# A fitted model's guesses (not calculations)

amorphous Co53Si20La16Ti11 oxide was studied in ML-r2SCAN+rVV10 (remark: a learned potential made the glass), where its modulus of elasticity in tension equals 86 GPa.

Within ML-r2SCAN+rVV10, a-Si-La-Zn-O (cation ratio Si:La:Zn = 56:36:8) (remark: a learned potential made the glass) is found to have a modulus of elasticity in tension of 75 GPa.

Within ML-r2SCAN+rVV10, amorphous germanium-arsenic-selenium (27 at.% Ge, 30 at.% As and 43 at.% Se) (remark: a learned potential made the glass) is found to have a modulus of elasticity in tension of 23.3 GPa.

Within ML-r²SCAN, nickel-zinc amorphous alloy (94 at.% Ni and 6 at.% Zn) (remark: a learned potential made the glass; the modulus is about 15% above a fully relaxed glass's) is found to have a modulus of elasticity in tension of 127 GPa.

Within ML-r2SCAN+rVV10, amorphous H49N18Al25Sr8 at 2.581 g/cm³ (remark: a learned potential made the glass) is found to have a modulus of elasticity in tension of 157 GPa.

amorphous Ta88Ge12 oxide was studied in ML-r2SCAN+rVV10 (remark: a learned potential made the glass), where its modulus of elasticity in tension equals 89 GPa.

Within ML-r2SCAN+rVV10, amorphous Zr62Mg23Nb15 oxide (remark: a learned potential made the glass) is found to have a modulus of elasticity in tension of 129 GPa.

amorphous Sn75Zn9W9In7 oxide was studied in ML-r2SCAN+rVV10 (remark: a learned potential made the glass), where its modulus of elasticity in tension equals 116 GPa.

amorphous hafnium-germanium-silicon-selenium (13 at.% Hf, 11 at.% Ge, 58 at.% Si and 18 at.% Se) was studied in ML-r2SCAN+rVV10 (remark: a learned potential made the glass), where its modulus of elasticity in tension equals 81 GPa.

a-MoN$_{9}$ (mass density 2.854 g cm⁻³) was studied in ML-r2SCAN+rVV10 (remark: a learned potential made the glass), where its modulus of elasticity in tension equals 274 GPa.

a-Sn-Sr-Si-O (cation ratio Sn:Sr:Si = 62:21:17) was studied in ML-r2SCAN+rVV10 (remark: a learned potential made the glass), where its modulus of elasticity in tension equals 90 GPa.

Within ML-r2SCAN+rVV10, amorphous Sb33Si9Se52Te6 (remark: a learned potential made the glass) is found to have a modulus of elasticity in tension of 17.3 GPa.

amorphous iron-carbon (45 at.% Fe and 55 at.% C, mass density 3.029 g cm⁻³) was studied in ML-r2SCAN+rVV10 (remark: a learned potential made the glass), where its modulus of elasticity in tension equals 424 GPa.

a-Si$_{0.471}$B$_{0.294}$N$_{0.235}$:H (32 at.% H, mass density 2.027 g cm⁻³) was studied in ML-r2SCAN+rVV10 (remark: a learned potential made the glass), where its modulus of elasticity in tension equals 90 GPa.

Within ML-r2SCAN+rVV10, amorphous Hf55Al29Mg16 oxide (remark: a learned potential made the glass) is found to have a modulus of elasticity in tension of 150 GPa.

a-Si-Al-Mg-O (cation ratio Si:Al:Mg = 36:34:30) was studied in ML-r2SCAN+rVV10 (remark: a learned potential made the glass), where its modulus of elasticity in tension equals 105 GPa.

amorphous As32Ge33In35 was studied in ML-r2SCAN+rVV10 (remark: a learned potential made the glass), where its modulus of elasticity in tension equals 52.9 GPa.

Within ML-r2SCAN+rVV10, amorphous tin-arsenic (18 at.% Sn and 82 at.% As) (remark: a learned potential made the glass) is found to have a modulus of elasticity in tension of 36.0 GPa.

amorphous zirconium-copper-molybdenum-boron (28 at.% Zr, 20 at.% Cu, 5 at.% Mo and 47 at.% B) was studied in ML-r²SCAN (remark: a learned potential made the glass; the modulus is about 15% above a fully relaxed glass's), where its modulus of elasticity in tension equals 181 GPa.

Within ML-r2SCAN+rVV10, a-B$_{21.2}$Zn$_{19.9}$Si$_{3.1}$O$_{51.3}$N$_{4.5}$ (remark: a learned potential made the glass) is found to have a modulus of elasticity in tension of 71 GPa.

a-La$_{16.7}$Hf$_{9.4}$Al$_{8.2}$Zr$_{6.5}$O$_{39}$N$_{20.1}$ was studied in ML-r2SCAN+rVV10 (remark: a learned potential made the glass), where its modulus of elasticity in tension equals 106 GPa.

amorphous Al80Si8Hf7Ta5 oxide was studied in ML-r2SCAN+rVV10 (remark: a learned potential made the glass), where its modulus of elasticity in tension equals 150 GPa.

zirconium-tungsten-molybdenum amorphous alloy (71 at.% Zr, 19 at.% W and 10 at.% Mo) was studied in ML-r²SCAN (remark: a learned potential made the glass; the modulus is about 15% above a fully relaxed glass's), where its modulus of elasticity in tension equals 78 GPa.

Within ML-r2SCAN+rVV10, amorphous zinc-antimony-selenium (25 at.% Zn, 24 at.% Sb and 51 at.% Se) (remark: a learned potential made the glass) is found to have a modulus of elasticity in tension of 29.1 GPa.

amorphous Al70Sn16Zr14 oxynitride with 23% N was studied in ML-r2SCAN+rVV10 (remark: a learned potential made the glass), where its modulus of elasticity in tension equals 160 GPa.

Within ML-r2SCAN+rVV10, amorphous Ge7Fe53Te40 (remark: a learned potential made the glass) is found to have a modulus of elasticity in tension of 42.7 GPa.

Within ML-r2SCAN+rVV10, amorphous Si85Al9B6 oxide (remark: a learned potential made the glass) is found to have a modulus of elasticity in tension of 67 GPa.

Within ML-r2SCAN+rVV10, a-Hf-Ba-Ti-O (cation ratio Hf:Ba:Ti = 52:32:16) (remark: a learned potential made the glass) is found to have a modulus of elasticity in tension of 83 GPa.

a-Hf-Al-Si-O (cation ratio Hf:Al:Si = 57:37:6) was studied in ML-r2SCAN+rVV10 (remark: a learned potential made the glass), where its modulus of elasticity in tension equals 149 GPa.

a-Ga-In-Hf-O (cation ratio Ga:In:Hf = 48:37:15) was studied in ML-r2SCAN+rVV10 (remark: a learned potential made the glass), where its modulus of elasticity in tension equals 117 GPa.

a-(Al$_{0.6}$B$_{0.24}$Sc$_{0.16}$)$_{2}$O$_{3}$ was studied in ML-r2SCAN+rVV10 (remark: a learned potential made the glass), where its modulus of elasticity in tension equals 123 GPa.

Within ML-r2SCAN+rVV10, a-Si-Ta-O (cation ratio Si:Ta = 52:48) (remark: a learned potential made the glass) is found to have a modulus of elasticity in tension of 73 GPa.